Neural-network predictions for known or invented materials (not first-principles results)

We ran ML-r2SCAN+rVV10 on amorphous ITZO (Sn:Zn:In = 52:35:13) (remark: a learned potential made the glass) and found that its density is 6.41 g/cm³. When a (10-1)-oriented surface of mercury magnesium indium bromide (HgMg7In16Br32) in C2/m is calculated with ML-r²SCAN, the ionization potential is 5.57 eV. We ran ML-r2SCAN+U on CaLa4NiPt4O16 in R-3m and found that its mean electron mass is 1.60 electron masses. We ran ML-r2SCAN+rVV10 on amorphous Sr22Se70Te8 (remark: a learned potential made the glass) and found that its formation energy is -0.59 eV/atom. We ran ML-r²SCAN on the Rh3Ti/amorphous HfSiO4 interface (remark: a learned potential made the glass; this method failed a lab check) and found that its effective work function is 4.63 eV. We ran ML-HSE06 with spin–orbit coupling on the In0.375Al0.375Ga0.25As/In0.375Al0.625As0.75Sb0.25 interface grown on InP(001) (remark: this method failed a lab check) and found that its electron barrier from the first layer into the second is 0.35 eV. When amorphous Ni-As (35 at.% As, balance Ni) is calculated with ML-r²SCAN (remark: a learned potential made the glass; the modulus is about 15% above a fully relaxed glass's), the Young's modulus is 80 GPa. We ran ML-r2SCAN+rVV10 with HSE06 band edges on Pb(100)/GeS monolayer (remark: this method failed a lab check) and found that its electron barrier is 0.88 eV. When amorphous tin germanium lanthanum oxide (Sn0.47Ge0.29La0.24O1.88) is calculated with ML-r2SCAN+rVV10 (remark: a learned potential made the glass), the Young's modulus is 94 GPa. When amorphous SiAlYON (29 at.% Si, 5 at.% Al, 4.6 at.% Y, 39.3 at.% O and 22.1 at.% N) is calculated with an ML model of a learned potential, the density is 3.01 g/cm³. We ran ML-r²SCAN on palladium mercury phosphide (Pd20Hg3P6) in Fm-3m and found that its plasma frequency is 3.12 eV. We ran ML-r2SCAN+U on ZnMn3O4 in P-43m and found that its estimated band gap is 0.82 eV. We ran ML-r²SCAN on a (100)-oriented surface of HfInGa2 intermetallic in P4/mmm and found that its work function is 4.16 eV. We ran an ML model of the study of adsorption in HSE06+D4 (starting from r2SCAN+rVV10's structures) on the (010) surface of W12In6TaTe12 in P21/m and found that its adsorption energy of C by HSE06+D4 is 4.02 eV. When barium platinum arsenide (BaPtAs2) in Cmcm is calculated with ML-r2SCAN, from the Fermi surface, the mean plasma frequency is 3.86 eV. When amorphous BaSi9 is calculated with ML-r2SCAN with HSE06's shift (remark: a learned potential made the glass; this method failed a lab check), the estimated Tauc gap is 1.44 eV.